Estimates for ideal, clean interfaces

[estimated r²SCAN+rVV10] hexagonal WN(10-12)/hexagonal Pm(0001) interface: ideal work of separation = 3.52 J m⁻²
[estimated r²SCAN+rVV10] Pn-3m Ag2O(110) on Ibam Ba2ZnSb2(010): ideal work of separation = 1.67 J m⁻²
[estimated r²SCAN+rVV10] TiO₂(100) [P4₂/mnm]/orthorhombic Ca₂SnO₄(010) interface: ideal work of separation = 0.79 J m⁻²
[estimated r²SCAN+rVV10] hexagonal Mo₂GaC(0001)/cubic MgIn₂S₄(100) interface (remark: this method failed a lab check: work of separation): ideal work of separation = 2.61 J m⁻²
[estimated r²SCAN+rVV10] cubic MgAu(110)/TiO₂(101) [I4₁/amd] interface (remark: this method failed a lab check: work of separation): ideal work of separation = 0.98 J m⁻²
[estimated r²SCAN+rVV10] hexagonal Y₅Si₃(0001)/cubic Rb₂O(111) interface (remark: this method failed a lab check: work of separation): ideal work of separation = 1.5 J m⁻²
[estimated r²SCAN+rVV10] P63/mmc NiAs(10-10) on Pm-3n V3Si(100): ideal work of separation = 3.3 J m⁻²
[estimated r²SCAN+rVV10] I4/mmm NbGa3(112) on P2/c InTaO4(110) (remark: this method failed a lab check: work of separation): ideal work of separation = 1.34 J m⁻²
[estimated r²SCAN+rVV10] W(111) [Pm-3n]/tetragonal CuAu(110) interface: ideal work of separation = 4.2 J m⁻²
[estimated r²SCAN+rVV10] hexagonal Ti₂GaC(0001)/cubic NaCl(100) interface (remark: this method failed a lab check: work of separation): ideal work of separation = 0.65 J m⁻²
[estimated r²SCAN+rVV10] tetragonal In(001)/cubic YbIn(110) interface: ideal work of separation = 1.4 J m⁻²
[estimated r²SCAN+rVV10] Cmcm ScGe(010) on P41212 SiO2(100) (remark: this method failed a lab check: work of separation): ideal work of separation = 2.36 J m⁻²
[estimated r²SCAN+rVV10] Pnma Sr2Si(100) on R-3c Ga2O3(01-12): ideal work of separation = 1.82 J m⁻²
[estimated r²SCAN+rVV10] cubic V(100)/tetragonal TlInSe₂(211) interface (remark: this method failed a lab check: work of separation): ideal work of separation = 2.66 J m⁻²
[estimated r²SCAN+rVV10] R-3m LiPb(01-12) on Fm-3m Al(110): ideal work of separation = 1.1 J m⁻²
[estimated r²SCAN+rVV10] cubic Ni(111)/TiSi₂(111) [Fddd] interface: ideal work of separation = 3.62 J m⁻²
[estimated r²SCAN+rVV10] cubic TbAs(100)/cubic VRh₃(100) interface: ideal work of separation = 3.05 J m⁻²
[estimated r²SCAN+rVV10] AgMg(110) on MoN(10−11) (δ-MoN structure) (remark: this method has passed no lab check, and failed one on pairs that react): ideal work of separation = 2.43 J m⁻²
[estimated r²SCAN+rVV10] cubic Ta₃Al₂C(110)/tetragonal CuInSe₂(110) interface (remark: this method failed a lab check: work of separation): ideal work of separation = 2.22 J m⁻²
[estimated r²SCAN+rVV10] cubic Ge(100)/tetragonal NdOCl(001) interface: ideal work of separation = 0.42 J m⁻²
[estimated r²SCAN+rVV10] Ce(001) bonded to diamond-structured C(110) (remark: this method failed its lab check): ideal work of separation = 4.3 J m⁻²
[estimated r²SCAN+rVV10] Pnma CoB(001) on Im-3m Na(100): ideal work of separation = 1.59 J m⁻²
[estimated r²SCAN+rVV10] hexagonal Cd(0001)/tetragonal Bi₂O₂Te(112) interface (remark: this method failed a lab check: work of separation): ideal work of separation = 0.65 J m⁻²
[estimated r²SCAN+rVV10] Im-3m Mo(111) on P63/mmc Zr2InN(0001): ideal work of separation = 3.86 J m⁻²